At the ML-DFT (r2SCAN) level, Cs2SiSnTe4 [Pbcm] shows an electronic permittivity by r2SCAN of 6.11.

According to ML-r²SCAN with HSE06 band edges, the V_O defect in ZrGe2O6 [C2/c] (in the growth that favours it most) (remark: further charges may be stable) has a formation energy with Fermi level in mid gap of 0.51 eV.

According to ML-DFT (r2SCAN), TcFe4Au intermetallic [F-43m] has a plasma frequency of 3.68 eV.

At the ML-r²SCAN+rVV10 with HSE06 band edges level, Nb(110) [Im-3m]/La2Pd2O5(100) [P42/m] (remark: this method failed a lab check) shows an electron barrier of 0.70 eV.

According to ML-DFT (r2SCAN), Pd3PtIn2 intermetallic [Cmmm] has a formation energy of -0.55 eV/atom.

At the ML-hybrid DFT (HSE06) level, Na2In2Te3Se [P1] shows a predicted band gap of 2.20 eV.

According to ML-DFT (r2SCAN), the V_As^0 defect in sodium lithium arsenide (Na2LiAs) [P63/mmc] (As-rich) has a formation energy of 3.55 eV.

At the ML-DFT (r2SCAN) level, Ga2Sb [C2/m] shows a plasma frequency of 6.93 eV.